Rough figures, taken from calculations and perturbed at random.

Going by approximate hybrid DFT (HSE06), the binding energy (positive if they attract) (between neutral defects) for a Ga–Zn defect pair (Ga(In)–Zn(In)) in bixbyite In2O3 should be about 0.8 eV.
With the approximate hybrid DFT (HSE06) functional, the transition level below conduction band (+2/+1) for a B–vacancy defect pair (B(Si)–V(O)) in HfSiO4 (I41/amd, no. 141) works out to 7.5 eV.
[approximate DFT (r2SCAN)] The upper bound on the migration barrier (in all three dimensions) for diffusion of interstitial Br in SnO (P4/nmm, no. 129, tetragonal, q = -1) (remark: The lowest form's or the saddle's largest moves, in the smaller cell and then in HSE06, add up to over 0.8 Å, so HSE06's value is less sure) is about 0.93 eV.
Based on approximate r2SCAN with HSE06 band edges, the hole barrier for a WB2/ZnO(000-1) Schottky contact (remark: this method failed its lab check) is estimated at 2.56 eV.
The entry for monolayer InSe supported on Ga(010) (remark: this method failed a lab check: a barrier's change between two contacts, against spectra) records the approximate r2SCAN+rVV10 with HSE06 band edges electron barrier as about -0.3 eV.
Here the segregation energy (from the interior of GaN) for Cu_i at the Al0.25Ga0.75N/GaN(0001) heterointerface (0.95×10¹⁴ per cm²) is given by approximate DFT (r2SCAN) as about -0.1 eV.
The predicted conduction offset (film less substrate) for the ScAl3C3(0001)/KLaO2(0001) interface, using approximate r2SCAN+rVV10 with HSE06 band edges, is 0.22 eV.
Estimated migration barrier (along [1 0 0]) for diffusion of interstitial Ag in ordered Hf0.5Zr0.5O2 (Pc, no. 7, ordered ferroelectric, q = +2, unpaired electrons: 1) (approximate DFT (r2SCAN)): 1.6 eV.
In the approximate r2SCAN+rVV10 with HSE06 band edges description of the FeGa3(001)/InGaAs2(100) [zincblende (110)] interface, the valence offset (film less substrate) is -0.33 eV.
According to approximate r2SCAN+rVV10 with HSE06 band edges, the electron barrier from the lower sheet into the upper for WSi2N4 on CdPSe3 equals 1.1 eV.
Method: approximate r2SCAN+rVV10 with HSE06 band edges; property: hole barrier from the lower sheet into the upper; structure: a PbI2/TiNBr heterobilayer (remark: this method failed a lab check: barrier for holes); value: about -0.40 eV.
For the shift of the band offsets (In0.5Al0.5As less In0.5Ga0.5As) of Bi substituting for As at the In0.5Al0.5As/In0.5Ga0.5As(001) heterointerface (1.44×10¹⁴ per cm²), approximate hybrid DFT (HSE06) yields 0.00 eV.
Q: What is the approximate hybrid DFT (HSE06) transition level above valence band (-2/-4) for a vacancy of Sc next to interstitial H in cubic Sc2O3 (Ia-3)? A: 5.08 eV.
The value we adopt for the approximate hybrid DFT (HSE06) transition level above valence band (+2/+1) of a Ti–O defect pair (Ti(In)–O(i)) in bixbyite In2O3 (Ia-3, no. 206) is about 0.34 eV.
The binding energy (positive if they attract) (between neutral defects) obtained with approximate hybrid DFT (HSE06) for an O–vacancy defect pair (O(As)–V(As)) in cubic GaAs (remark: the host may rearrange around O_As–v_As(0); O_As–v_As can rearrange into a lower defect; v_As can rearrange into a lower defect) is about 1.46 eV.
Density functional theory with approximate hybrid DFT (HSE06) puts the binding energy (positive if they attract) (between neutral defects) for a Ba–Cu defect pair (Ba(Hf)–Cu(i)) in monoclinic HfO2 (P21/c, no. 14) (remark: the host may rearrange around Ba_Hf(0)) at about 5.15 eV.
Property: binding energy (positive if they attract) (Ge_Y(+1) + N_O(-1) → Ge_Y–N_O(0)); system: a Ge–N defect pair (Ge(Y)–N(O)) in cubic Y2O3 (Ia-3, no. 206); approximate hybrid DFT (HSE06) value: 1.6 eV.
Based on approximate DFT (r2SCAN), the top of the highest hop in which the guest moves for the In–vacancy pair moving on the Y sublattice in Y2O3 (Ia-3, no. 206, bixbyite, q = -3) is estimated at 2.1 eV.
